# Neural-network predictions for real and hypothetical materials (not simulated directly)

Formula & Space group & Functional & Estimated minimum direct energy gap [eV] \\
\hline
Cs$_2$TlLuCl$_6$ & Fm-3m & ML-HSE06 hybrid DFT & 5.3 \\
Li$_{11}$Mg$_2$Ga$_5$Al$_6$O$_{24}$ & C2/m & ML-r2SCAN meta-GGA & 5.5 \\